| Formula | Method | Electron injection barrier [eV] |
|---|---|---|
| scandium trialuminide (111)/quartz-type germanium dioxide (0001) interface | ML-r2SCAN+rVV10 with HSE06 band edges | 0.39 |
| copper(001)/BaO-ended barium stannate (001) interface | ML-r2SCAN+rVV10 with HSE06 band edges | -0.26 |
| gold(111)/lanthanum aluminate (10−14) interface | ML-r2SCAN+rVV10 with HSE06 band edges | 2.15 |
| iron(110)/lanthanum scandate (001) interface | ML-r2SCAN+rVV10 with HSE06 band edges | 1.89 |